Values estimated by a neural network for materials that may not exist.

Ho₂Cu(WO₄)₂(TeO₃)₂ (P-1), (110) surface plane
functional: ML-DFT (r2SCAN)
surface energy: 0.65 J/m²

Mn₃Fe (C2/m), (111) surface plane
functional: ML-DFT (r2SCAN)
surface energy: 2.00 J/m²

Ba₃P₂Se₈ (P-3m1), (11-20) surface plane
functional: ML-r2SCAN+rVV10
surface energy: 0.40 J/m²

Rb₃LiSc₃BiTe₈ (P-1), (10-2) surface plane
functional: ML-DFT (r2SCAN)
surface energy: 0.27 J/m²

Bi₃Sb₂Te₂ (C2/m), (10-1) surface plane
functional: ML-r2SCAN+rVV10
surface energy: 0.34 J/m²

PbMg7Hg4Mn4S16 (I-4), (114) surface
functional: ML-DFT (r2SCAN)
surface energy: 0.52 J/m²

Tm(CN₂)F (Pnma), (011) surface plane
functional: ML-DFT (r2SCAN)
surface energy: 0.73 J/m²

LaMg2V2Cu5O11 (Pnma), (101) surface
functional: ML-DFT (r2SCAN)
surface energy: 0.74 J/m²

YAgInSn (Pmmm), (001) surface plane
functional: ML-DFT (r2SCAN)
surface energy: 0.94 J/m²

Nd2Mn3Au9As7 (P-6), (10-10) surface
functional: ML-DFT (r2SCAN)
surface energy: 0.67 J/m²

Cs₂MgAu₄ (Pnma), (100) surface plane
functional: ML-DFT (r2SCAN)
surface energy: 0.29 J/m²

Os₃PtGa₄ (P4/mmm), (001) surface plane
functional: ML-DFT (r2SCAN)
surface energy: 1.49 J/m²

Ti₆Sb₂P (P-62m), (10-10) surface plane
functional: ML-r2SCAN+rVV10
surface energy: 1.74 J/m²

MgSi₁₂N₁₂ (P3m1), (11-20) surface plane
functional: ML-DFT (r2SCAN)
surface energy: 2.44 J/m²

V₇Co (Im-3m), (110) surface plane
functional: ML-r2SCAN+rVV10
surface energy: 2.96 J/m²

PdPtS₂ (Pmmm), (012) surface plane
functional: ML-DFT (r2SCAN)
surface energy: 0.86 J/m²

Sn₆SiSe₃Li₂ (P6₃mc), (11-20) surface plane
functional: ML-r2SCAN+rVV10
surface energy: 0.59 J/m²

Zr₃CrZn₂ (P-3m1), (10-11) surface plane
functional: ML-DFT (r2SCAN)
surface energy: 1.88 J/m²

YZn₂Fe₈Rh (C2/m), (101) surface plane
functional: ML-DFT (r2SCAN)
surface energy: 1.96 J/m²

W₂Mn₃Ru (C2/m), (20-1) surface plane
functional: ML-DFT (r2SCAN)
surface energy: 2.64 J/m²

La₁₁Ni₃ (Amm2), (001) surface plane
functional: ML-DFT (r2SCAN)
surface energy: 0.73 J/m²

Ac₃Cu₄Si₄ (P-4m2), (113) surface plane
functional: ML-DFT (r2SCAN)
surface energy: 1.09 J/m²

ordered Na₁.₅Rb₀.₅HfS₃ (C2/m), (10-1) surface plane
functional: ML-DFT (r2SCAN)
surface energy: 0.38 J/m²

rubidium sulfide (Pnma), (201) surface plane
functional: ML-DFT (r2SCAN)
surface energy: 0.26 J/m²

TiNbGaCoMo₄ (Cm), (001) surface plane
functional: ML-DFT (r2SCAN)
surface energy: 2.56 J/m²

La₂Pd₃Al₅ (Ibam), (010) surface plane
functional: ML-DFT (r2SCAN)
surface energy: 1.28 J/m²

La2Au17 (R-3m), (0001) surface
functional: ML-DFT (r2SCAN)
surface energy: 0.89 J/m²

VNbO₄ (Pm), (001) surface plane
functional: ML-vdW-DF3-opt2
surface energy: 0.97 J/m²

BaAg₂SiS₄ (I222), (010) surface plane
functional: ML-DFT (r2SCAN)
surface energy: 0.32 J/m²

Hg₄Pt₂BiNbO₁₂ (R-3), (0001) surface plane
functional: ML-DFT (r2SCAN)
surface energy: 0.70 J/m²

TaTi₅Zn₅Ru₅ (Fmmm), (101) surface plane
functional: ML-DFT (r2SCAN)
surface energy: 2.15 J/m²

Ag₂CdGeSe₂S₂ (C2), (110) surface plane
functional: ML-DFT (r2SCAN)
surface energy: 0.36 J/m²